Predictions of a model fitted to DFT for known or invented materials (not simulated directly).

Crystal	Space group	Theory	Plasma frequency ωp [eV]
Rh5Ag7Co4Mg5Y	Imm2	ML-r²SCAN	3.63
In2Ge3Bi2	Pnnm	ML-r2SCAN+rVV10	3.17
AgPd8Ba3	Pbam	ML-r²SCAN	2.56
BaMgPdAg	P4/mmm	ML-r²SCAN	4.70